A fitted model's guesses for real and hypothetical materials.

Formula  Functional  Remark  Static dielectric constant
a-(La0.42Al0.32B0.14Sc0.12)2O3  ML-r²SCAN  a learned potential made the glass  16.5